Q: What does ML-r²SCAN give for tetragonal LaTi12Cu3Rh8 in I4?
A: The mean sound speed is 2.93 km/s.

Task: estimate the ML-r²SCAN result for rhombohedral Ti5Os7Sb3 in R3m.
Answer: mean sound speed 3.17 km/s

Q: What does ML-r²SCAN give for monoclinic Zr4Ge3Si in Pm?
A: The mean sound speed is 3.87 km/s.

Task: estimate the ML-r²SCAN+rVV10 result for rhombohedral Si2SbAsO6 in R-3.
Answer: mean sound speed 3.02 km/s

Q: What does ML-r²SCAN give for orthorhombic CrCuP in Pnma?
A: The mean sound speed is 3.56 km/s.

Task: estimate the ML-r²SCAN result for Nb9V25Sn3Au2 in P3m1.
Answer: mean sound speed 3.03 km/s

Q: What does ML-r²SCAN give for orthorhombic Sr2NdCu2BiO7 in Pmc21?
A: The mean sound speed is 3.13 km/s.

Task: estimate the ML-r²SCAN result for cubic Y3Ti2Al18 in Fd-3m.
Answer: mean sound speed 4.89 km/s

Task: estimate the ML-r²SCAN result for tetragonal SrY4 in I4/m.
Answer: mean sound speed 2.36 km/s

Task: estimate the ML-r²SCAN result for tetragonal GdY5AsO8 in I41md.
Answer: mean sound speed 3.38 km/s

Task: estimate the ML-r²SCAN result for monoclinic MgAs2P in Pm.
Answer: mean sound speed 3.08 km/s

Q: What does ML-r²SCAN give for hexagonal HfCu3 in P63/mmc?
A: The mean sound speed is 2.32 km/s.

Q: What does ML-r²SCAN+U give for ScTi2O5 in Cc?
A: The mean sound speed is 5.01 km/s.

Task: estimate the ML-r²SCAN result for monoclinic WRu3Si2 in P21/m.
Answer: mean sound speed 3.61 km/s

Task: estimate the ML-r²SCAN result for HfNbGe2Sb2 in Pm.
Answer: mean sound speed 3.34 km/s

Task: estimate the ML-r²SCAN+rVV10 result for ZnBeSi2N4 in Pc.
Answer: mean sound speed 6.53 km/s